Formula, Symmetry, Case, Theory, Mean of the two principal surface stresses (tension positive) [N/m]
PbMoF6, P-1, (011) surface, ML-r2SCAN+U, 0.19
KSbP₂S₆ (013), No. 4, -, ML-r²SCAN, 0.02